Estimates from a network trained on simulations for known or invented materials (not simulated directly):

β-(In<sub>x</sub>Ga<sub>1−x</sub>)<sub>2</sub>O<sub>3</sub> (x = 0.125)/β-Al<sub>1.25</sub>In<sub>0.25</sub>Ga<sub>0.5</sub>O<sub>3</sub> heterostructure, (010) orientation, at the in-plane lattice constant of β-Ga<sub>2</sub>O<sub>3</sub>
functional: an ML model of a dielectric-dependent hybrid + spin-orbit coupling
remark: this method failed a lab check
band offset CBM(β-Al<sub>1.25</sub>In<sub>0.25</sub>Ga<sub>0.5</sub>O<sub>3</sub>) − CBM(β-In<sub>0.25</sub>Ga<sub>1.75</sub>O<sub>3</sub>): 0.98 eV

Ca3Ag2Ga7 in R-3m, (0001) surface
functional: ML-BEEF-vdW, on RPBE's structures
E<sub>ads</sub> of CO (BEEF-vdW): -0.68 eV

Sm2CaHfO6 in P21/c
functional: ML-hybrid DFT (HSE06)
static k value: 24.2

In0.5625Al0.4375P/In0.3125Al0.25Ga0.4375As0.4375Sb0.5625 on InP(001)
functional: ML-HSE06 + spin-orbit coupling
remark: this method failed a lab check
band offset CBM(In<sub>0.3125</sub>Al<sub>0.25</sub>Ga<sub>0.4375</sub>As<sub>0.4375</sub>Sb<sub>0.5625</sub>) − CBM(In<sub>0.5625</sub>Al<sub>0.4375</sub>P): -0.03 eV

Cs<sub>2</sub>CaZrTe<sub>4</sub> in P2/m
functional: ML-DFT (r2SCAN)
electron effective mass: 0.55 mₑ

N<sub>4</sub>Te<sub>3</sub>I<sub>2</sub> in I4<sub>1</sub>/acd
functional: ML-r²SCAN+rVV10
modulus of elasticity in shear: 10.7 GPa

BaNi<sub>3</sub>Zn<sub>2</sub> in P6/mmm, (11-21) surface
functional: ML-r²SCAN+rVV10
WF: 3.31 eV

YZrCr<sub>2</sub>Os<sub>2</sub>C<sub>3</sub> in P1
functional: ML-DFT (r2SCAN)
estimated E<sub>gap</sub>: 0.00 eV

amorphous lanthanum phosphorus oxide (La<sub>0.59</sub>P<sub>0.41</sub>O<sub>1.91</sub>)
functional: ML-hybrid DFT (HSE06)
remark: a learned potential made the glass
estimated E<sub>g</sub> including tail states: 5.57 eV

orthorhombic thulium cobaltite
functional: ML-r²SCAN+U
effective mass (holes): 6.3 mₑ

perovskite sodium magnesium hydride, Mg_Na + Na_Mg antisite pair, charge: 0
functional: ML-DFT (r2SCAN)
energy required to interchange two atoms on nearby lattice sites: 1.08 eV

Li<sub>4</sub>Hf<sub>3</sub>S<sub>8</sub> in R-3m
functional: ML-r²SCAN+rVV10
isotope-pure κ<sub>ph</sub> at T = 300 K, averaged over directions (BTE, r2SCAN): 2.61 W m-1 K-1

Fm-3m TiC(100)/I4/mmm Ba<sub>2</sub>ZrO<sub>4</sub>(001)
functional: ML-r²SCAN+rVV10 with HSE06 band edges
remark: this method failed a lab check
electron Schottky barrier: 1.30 eV

CdB4Te4Se in R3m, (11-20) surface
functional: ML-r²SCAN+rVV10
γ<sub>surf</sub>: 0.57 J/m^2

SrHgRuO₅ in P6₃/m
functional: ML-DFT (r2SCAN)
electron effective mass: 6.2 mₑ

Li<sub>4</sub>AgBiI<sub>8</sub> in Cmm2, Cr substitutional on Ag (CrAg)
functional: ML-hybrid DFT (HSE06)
remark: further charges may be stable
charge-state transition level (0/−) referenced to the VBM: 2.39 eV

MgCaCu2 in P1
functional: ML-DFT (r2SCAN)
ΔE<sub>f</sub>: -0.09 eV atom⁻¹

Rb<sub>3</sub>Mg<sub>2</sub>Br<sub>7</sub> in I4/mmm
functional: ML-r²SCAN and r²SCAN+rVV10
static k value: 7.8

YPt<sub>3</sub> in Pm-3m
functional: ML-DFT (PBEsol)
modulus of elasticity in shear: 84 GPa

Cu<sub>4</sub>Au<sub>5</sub>Al in P4/mmm
functional: ML-DFT (r2SCAN)
remark: without LO-TO splitting
ω<sub>max</sub>(Γ): 258 cm^-1

interface between Ca<sub>2</sub>N and AlGaAs<sub>2</sub>(001)
functional: ML-r²SCAN with HSE06 band edges
remark: this method failed a lab check
electron Schottky barrier: 0.75 eV

amorphous Ti54Ta31Nb15 oxide
functional: ML-r²SCAN+rVV10
remark: a learned potential made the glass
mass density: 5.38 g cm⁻³

Ti<sub>2</sub>TaC<sub>2</sub> in R-3m, (01-15) surface
functional: ML-DFT (r2SCAN)
γ<sub>surf</sub>: 1.97 J/m^2

Sc<sub>4</sub>BiAs<sub>3</sub> in P6<sub>3</sub>/mmc
functional: ML-DFT (r2SCAN)
incompressibility: 84 GPa